Estimated by a model fitted to DFT

Formula, Space group, Case, Theory, Remark, Result
wurtzite AlN, P63mc, Nb in place of one Al atom paired with interstitial Ni, estimated HSE06, -, fixed-charge binding energy for Nb_Al(-1) + Ni_i(-1) → Nb_Al–Ni_i(-2) 1.13 eV
"zircon, ZrSiO4", -, +3 state of interstitially diffusing Ta, ML-r2SCAN, -, migration barrier 0.99 eV
silicon, -, Pt on Si's site next to interstitial Si, ML-HSE06, -, binding energy for E_F pinned at the valence band's top 1.42 eV
α-Al2O3, -, Be on the Al sublattice immediately neighbouring one Y atom in place of a host Al atom, estimated HSE06, shallow levels aren't counted, thermodynamic 0/-1 level above the valence band 1.42 eV
rutile GeO2, -, C at an interstitial site in the first coordination shell of an empty O lattice site, surrogate HSE06, -, complex binding energy with E_F at the valence band's top -2.31 eV
α-BeO, -, B substituting for Be adjacent to the B-on-Be substitution, ML-HSE06, -, "complex binding energy, B_Be(-1) + B_Be(+1) → B_Be–B_Be(0) 1.85 eV"
fluorite CeO2, -, O on the Ce sublattice in the first coordination shell of the O vacancy, estimated HSE06, -, energy released by the reaction O_Ce(0) + v_O(+2) → O_Ce–v_O(+2) 0.84 eV
2H-MoS2, -, substitutional In on the Mo site next to Mn on the Mo sublattice, ML-HSE06, shallow levels aren't counted, transition level below conduction band (0/-1) 1.25 eV
α-SnO, P4/nmm, Sb at a site normally held by Sn paired with La occupying one Sn site at nearest-neighbour distance, ML-predicted HSE06, -, binding energy of the neutral pair 0.77 eV
InGaZnO4, P2/m, "La_Ga-N_i complex, an ordered alloy", ML-HSE06, shallow levels aren't counted, transition level above valence band (+3/+2) 0.32 eV
wurtzite GaN, -, Y_Ga-V_N complex, ML-predicted HSE06, shallow levels aren't counted, 0/-1 ionization level above the VBM 3.1 eV
bixbyite Y2O3, -, W on interstitial sites [0], ML-r2SCAN, -, migration enthalpy 1.92 eV